TiCrFe2F8 (P-1, #2) / ML-r²SCAN+U+rVV10 / incompressibility K 94 GPa
NbAg2LiSe4 (P-42m, #111) / ML-r²SCAN+rVV10 / m_h* along c 0.91 m_0